- MnZr2ZnO6 [R3]: ML-r2SCAN+U and HSE06 static dielectric constant 20.4
- BaCaAc4La4O14 [P2]: ML-r²SCAN static dielectric constant 26.4
- monoclinic Rb2KAsO4 [P21/m]: ML-r²SCAN static dielectric constant 7.6
- hexagonal SnPtW14Se32 [P6322]: ML-r2SCAN and r2SCAN+rVV10 static dielectric constant 14.1